Estimated by a model fitted to DFT

1. zinc-blende GaP, N_P substitution next to a Ta_Ga substitution: ML-estimated HSE06 (remark: shallow levels aren't counted) 0/-1 level, VBM-referenced 2.15 eV
2. wurtzite AlN, Ta on Al's site next to interstitial Cl: estimated HSE06 (remark: shallow levels aren't counted) +1/0 level relative to the VBM 3.96 eV
3. fluorite CaF2, interstitially diffusing Au, q = -1: ML-predicted r2SCAN migration barrier 1.12 eV
4. bulk 2H-MoS2, B_Mo-H_i pair: ML-predicted HSE06 reaction energy gain for B_Mo(-1) + H_i(+1) → B_Mo–H_i(0) 1.41 eV